About these data: all values are estimated by a machine-learned model of the named method and are neither calculated nor measured. Some random noise has been added.

Next is a vacancy–carbon defect pair (Vac$_{Sn}$–C$_{O}$) in α-tin(II) oxide (P4/nmm), where estimated HSE06 puts the pair binding energy (> 0 is attractive) for neutral pair from neutral constituents at 1.0 eV.
What does estimated r²SCAN give for the segregation energy (energy change on moving the dopant from inside the semiconductor to its most stable interface site) of boron substituting for Si sitting between the V3Ge (relaxed from COD 1538974) film and the Si (111) surface (remark: an idealized interface)? about -1.31 eV.
For a single zinc interstitial at the interface of a-Al2Mg2O5 on Si (100) (remark: an idealized interface; a learned potential made the glass), the best-site segregation energy (interface minus semiconductor interior) expected from estimated r²SCAN is about -0.9 eV.
Based on estimated HSE06, the binding energy for neutral pair from neutral constituents (energy released on pairing) for a copper–lithium defect pair (CuGe–LiGe) in α-Ge is estimated at 0.9 eV.
Question: For the Y(Ge)–Ptᵢ pair in zinc-blende Si₀.₅Ge₀.₅ (atomically ordered alloy), what is the Eb (neutral defects, > 0 is attractive) in estimated HSE06? Answer: 2.99 eV.
Modelling nickel replacing silicon paired with a sulfur interstitial defect in zinc-blende SiGe (an ordered alloy) with estimated HSE06, one finds that the binding energy Eb (neutral defects, positive means attraction) is 1.3 eV.
The short answer is that the estimated HSE06 neutral complex binding energy for germanium substituting for Te and an added cobalt atom on top of the layer on neighbouring sites in MoTe2 monolayer is about 1.7 eV.
Question: For boron at an interstitial site at the interface of V3Pd on Si (111) (remark: an idealized interface), what is the segregation energy (minimum dopant energy over interface sites minus its energy within the semiconductor) in estimated r²SCAN? Answer: -3.8 eV.
Turning to the Sb_{Si}-V_{Si} associate in 4H-SiC, the estimated HSE06 E_b (positive if bound) for neutral defects amounts to 2.63 eV.
Note on the first-neighbour pair formed by zinc occupying one Te site and oxygen substituting for Mo in MoTe2 monolayer: pair binding strength (energy by which the neutral pair lies below its separate neutral constituents) with estimated HSE06 is 1.8 eV.
For a system consisting of the boron-on-Si substitution at the interface of Si (110) with an overlayer of NbGe2 (remark: an idealized interface), the estimated r²SCAN interface segregation energy is -0.98 eV.
